# ML estimates (not simulated directly)

La3Sn4Si2 in C2/m, #12 by ML-DFT-r2SCAN → reflectance at 650 nm 57.3 %
Na2Hf5Ti5O8 in Pm by ML-DFT-r2SCAN → reflectance at 650 nm 43.1 %
La2MgZn2InSn4Au3 in P4/mmm, #123 by ML-DFT-r2SCAN → reflectance at 650 nm 61.2 %
TiVGaAs in P-3m1, #164 by ML-DFT-r2SCAN → reflectance at 650 nm 50.3 %